Estimates, from a fitted model

Columns: ML-estimated in-plane lattice constant [nm]; ML-estimated volume per atom [Å³/atom]; ML-estimated shear modulus [GPa]; ML-estimated formation energy [eV/atom]
Na2SrBe(PO4)2 (P-3m1): 0.6201, 11.87, 43.0, -2.91
Ti3TaRbO9 (P-6c2, no. 188): 0.703, 14.54, 51, -3.11
Sr3Co1.5Ir0.5O6 (R-3c, no. 167): 0.873, 13.60, 49.8, -2.31
HfGa4C4 (P-3m1): 0.3471, 12.53, 103, -0.14
ZrMg2 (P63/mmc): 0.6088, 22.4, 35.8, -0.08
InAlMg5Te8 (F-43m, no. 216): 0.859, 32.2, 13.3, -0.86
Li3RbS2 (Fd-3m, no. 227): 0.4707, 20.0, 21.2, -1.48
CsLa0.6Sm0.4Nb2O7 (P4/mmm): 0.4192, 15.46, 48.1, -3.08
AlBaGe3 (I4mm, no. 107): 0.4666, 23.4, 31.9, -0.45
Bi7Fe8Rh21C12 (Fm-3m, no. 225): 0.668, 13.33, 60, -0.01
MgNi4Yb (F-43m, no. 216): 0.712, 14.01, 54, -0.34
La3AlGe (Pm-3m): 0.5559, 30.6, 27.7, -0.61
TiKS2 (R-3m, no. 166): 0.3607, 20.8, 34.1, -1.63
SnH3O3 (R-3, no. 148): 1.004, 10.54, 16.2, -1.23
SnAg2P2 (I-42d, no. 122): 0.631, 20.4, 25.3, -0.06
Sn15Co2Eu3 (P4/mbm, no. 127): 0.839, 24.9, 27.8, -0.39
Cd22Sm3 (I4_1/amd, no. 141): 0.944, 22.3, 28.3, -0.20
NdAl1.58Si0.42 (I4_1/amd, no. 141): 0.645, 22.1, 55, -0.65
Co5Al4Ge (P4/mmm, no. 123): 0.2881, 11.80, 92, -0.49
AlFeSm3O7 (P6_3, no. 173): 0.863, 12.92, 61, -3.35
Ag0.92Sb0.08 (Fm-3m, no. 225): 0.790, 17.64, 25.7, 0.00
Cu5Ti (P6/mmm, no. 191): 0.5455, 12.58, 60, -0.05
CsCeTe2 (R-3m): 0.4771, 42.3, 12.7, -1.67
Rh0.94Co0.06O1.96 (Pa-3): 0.5309, 9.99, 88, -0.91
Mn2.43GePt0.27 (I4/mmm, no. 139): 0.5408, 13.86, 58, -0.21
Fe6DyB4 (P-6m2, no. 187): 0.650, 10.35, 114, -0.35
TlYLa (I4/mmm, no. 139): 0.4624, 30.6, 23.6, -0.45
Fe11TiHo (I4/mmm, no. 139): 0.856, 13.33, 73, -0.08
Y2SbO2 (I4/mmm, no. 139): 0.3826, 19.41, 34.3, -2.92
CeSi2As2 (P4/nmm): 0.4439, 21.3, 49.7, -0.69
Hf0.2Ti0.8Ni1.09Sn (F-43m, no. 216): 0.6146, 17.49, 67, -0.58
Li3Ba0.8Sr0.2MnN3 (R-3, no. 148): 0.644, 12.52, 47.2, -0.71